Predictions of a model fitted to DFT for materials that may not exist

1. GaMnNi4Pd4Ti2 (P2/m): ML-r²SCAN plasma frequency 2.49 eV
2. CaIn (Pnma): ML-r²SCAN plasma frequency 3.20 eV